Machine-learning estimates, not calculations

We ran estimated HSE06 on a copper–vacancy defect pair (Cu_i–V_Si) in low quartz (SiO2) (remark: shallow levels aren't counted) and found that its (0/-) acceptor level above the valence band is 3.44 eV.
We ran ML-estimated HSE06 on a vacancy–calcium defect pair (V_Zr–Ca_Zr) in m-ZrO2 (remark: shallow levels aren't counted) and found that its (4-/6-) transition level above the valence band is 2.67 eV.